Surrogate-model predictions for known or invented materials:

ML-HSE06 with spin–orbit coupling run on InGaAs (56.25% In)/InAlAs (31.25% In) heterostructure (substrate: In₀.₇₅Al₀.₂₅As(001)) finished: predicted energy gap of the first layer = 0.454 eV
ML-HSE06 with spin–orbit coupling run on GaAs/Si0.40625Ge0.59375 on Si(001) finished: predicted energy gap of the first layer = 1.08 eV
ML-HSE06 with spin–orbit coupling run on In₀.₃₇₅Ga₀.₆₂₅As₀.₈₇₅Sb₀.₁₂₅/AlGaAs (18.75% Al) heterostructure (substrate: GaAs(110)) finished: predicted energy gap of the first layer = 0.61 eV
ML-HSE06 with spin–orbit coupling run on GaAsP (56.25% P)/AlAsP (56.25% P) heterostructure (substrate: GaAs(001)) finished: predicted energy gap of the first layer = 1.72 eV
ML-HSE06 with spin–orbit coupling run on AlGaN (6.25% Al)/InGaN (6.25% In) heterostructure (substrate: GaN(0001)) finished: predicted energy gap of the first layer = 3.37 eV
ML-HSE06 with spin–orbit coupling run on InGaAs (93.75% In)/AlAsSb (62.5% Sb) heterostructure (substrate: GaP₀.₇₅Sb₀.₂₅(001)) finished: predicted energy gap of the first layer = 0.360 eV
ML-HSE06 with spin–orbit coupling run on AlAsSb (18.75% Sb)/AlAs heterostructure (substrate: AlAs₀.₃₇₅P₀.₆₂₅(001)) finished: predicted energy gap of the first layer = 1.32 eV
ML-HSE06 with spin–orbit coupling run on Hg₀.₃₇₅Cd₀.₆₂₅S₀.₃₁₂₅Se₀.₆₈₇₅/InGaAs (50% In) heterostructure (substrate: GaP(001)) finished: predicted energy gap of the first layer = 0.77 eV
ML-HSE06 with spin–orbit coupling run on In₀.₆₂₅Al₀.₃₇₅As₀.₄₃₇₅P₀.₅₆₂₅/AlGaAs (87.5% Al) heterostructure (substrate: GaAs(001)) finished: predicted energy gap of the first layer = 1.78 eV
ML-HSE06 with spin–orbit coupling run on InAs/AlP heterostructure (substrate: In₀.₁₂₅Al₀.₈₇₅As(001)) finished: predicted energy gap of the first layer = 0.339 eV
ML-HSE06 with spin–orbit coupling run on AlGaSb (87.5% Al)/In₀.₆₈₇₅Ga₀.₃₁₂₅As₀.₇₅Sb₀.₂₅ heterostructure (substrate: GaSb(110)) finished: predicted energy gap of the first layer = 1.38 eV
ML-HSE06 with spin–orbit coupling run on Al₀.₀₆₂₅Ga₀.₉₃₇₅As₀.₄₃₇₅Sb₀.₅₆₂₅/AlGaSb (18.75% Al) heterostructure (substrate: GaAs(001)) finished: predicted energy gap of the first layer = 0.83 eV
ML-HSE06 with spin–orbit coupling run on SiGe (50% Ge)/Hg₀.₅Zn₀.₅S₀.₉₃₇₅Se₀.₀₆₂₅ heterostructure (substrate: Si₀.₅Ge₀.₅(001)) finished: predicted energy gap of the first layer = 1.00 eV
ML-HSE06 with spin–orbit coupling run on GaAs₀.₅₆₂₅P₀.₃₁₂₅Sb₀.₁₂₅/SiSn (6.25% Sn) heterostructure (substrate: GaAs(110)) finished: predicted energy gap of the first layer = 1.33 eV
ML-HSE06 with spin–orbit coupling run on AlAs/In0.4375Al0.5625As0.5P0.5 on InP(110) finished: predicted energy gap of the first layer = 1.74 eV
ML-HSE06 with spin–orbit coupling run on InGaP (87.5% In)/In₀.₃₁₂₅Ga₀.₆₈₇₅As₀.₈₁₂₅P₀.₁₈₇₅ heterostructure (substrate: GaAs(001)) finished: predicted energy gap of the first layer = 1.49 eV